Within ML-r2SCAN+rVV10, a-Si₄₀N₄₉H₁₁ (2.881 g/cm3) (remark: a learned potential made the glass) is found to have a ΔE_form of -0.92 eV per atom. Within ML-r2SCAN+rVV10, amorphous 48.1Al₂O₃·41.5ZrO₂·10.4SiO₂ (remark: a learned potential made the glass) is found to have a ΔE_form of -3.33 eV per atom. Within ML-r2SCAN, amorphous Co74B23Si3 (remark: a learned potential made the glass) is found to have a ΔE_form of 0.00 eV per atom. Within ML-r2SCAN, amorphous Fe₄₁Co₃₉W₁₀B₁₀ alloy (remark: a learned potential made the glass) is found to have a ΔE_form of 0.13 eV per atom.